Estimated by a model fitted to DFT

| formula | theory | W_sep [J/m^2] |
|---|---|---|
| cubic TbHg(111) covered by hexagonal Pt2Si3(0001) | ML-r²SCAN+rVV10 | 2.9 |